| Formula | Space group | Method | Plasma frequency [eV] |
|---|---|---|---|
| Al2MgNi2 | No. 127 | ML-r2SCAN meta-GGA | 4.88 |
| AlAuLu | No. 189 | ML-r2SCAN meta-GGA | 4.06 |
| K3PaPu2S6 | C2/m | ML-r2SCAN+rVV10 | 0.48 |
| YFeCoPd3 | Fmm2 | ML-r2SCAN meta-GGA | 3.44 |